Ba<sub>2</sub>CrTaS<sub>6</sub> (C2/m, no. 12); ML-r2SCAN and HSE06; sum of IR intensities 8922 km/mol
Ca<sub>5</sub>Ti<sub>2</sub>SiO<sub>11</sub> (P31m, no. 157); ML-r2SCAN; sum of IR intensities 18146 km/mol
BaAl<sub>2</sub>Ge<sub>2</sub>O<sub>8</sub> (P-3c1, no. 165); ML-r2SCAN; sum of IR intensities 7609 km/mol
Ca<sub>2</sub>Si<sub>2</sub>AsP<sub>3</sub> (C2, no. 5); ML-r2SCAN; sum of IR intensities 4165 km/mol
AcAgO<sub>3</sub> (P2/c, no. 13); ML-r2SCAN; sum of IR intensities 2934 km/mol
BaLu<sub>2</sub>S<sub>4</sub> (Cmcm, no. 63); ML-r2SCAN+rVV10 and r2SCAN; sum of IR intensities 3237 km/mol
Y<sub>2</sub>OS<sub>2</sub> (P2<sub>1</sub>/c, no. 14); ML-r2SCAN; sum of IR intensities 3574 km/mol
MnAl7Nb8O31F (Pm); ML-r2SCAN+rVV10 and r2SCAN; sum of IR intensities 40306 km/mol
Zr<sub>7</sub>O<sub>8</sub>N<sub>4</sub> (P1, no. 1); ML-r2SCAN; sum of IR intensities 29147 km/mol
LaSmCr<sub>2</sub>O<sub>6</sub> (Pnma, no. 62); ML-r2SCAN and PBEsol+U; sum of IR intensities 9247 km/mol
Cs<sub>2</sub>KMg<sub>3</sub>Tl<sub>6</sub>F<sub>15</sub> (Pm, no. 6); ML-r2SCAN; sum of IR intensities 6633 km/mol
LiBaLaMoO<sub>6</sub> (P-1, no. 2); ML-r2SCAN; sum of IR intensities 10720 km/mol
Sc<sub>2</sub>WO<sub>6</sub> (P4<sub>2</sub>/mnm, no. 136); ML-r2SCAN; sum of IR intensities 14896 km/mol
CuAlGeTe<sub>4</sub> (I-4, no. 82); ML-r2SCAN+rVV10 and r2SCAN; sum of IR intensities 1059 km/mol
KAuSe3 (C2/c); ML-r2SCAN+rVV10 and r2SCAN; sum of IR intensities 249 km/mol
BaMg2CrN4 (Pmn21); ML-r2SCAN; sum of IR intensities 9226 km/mol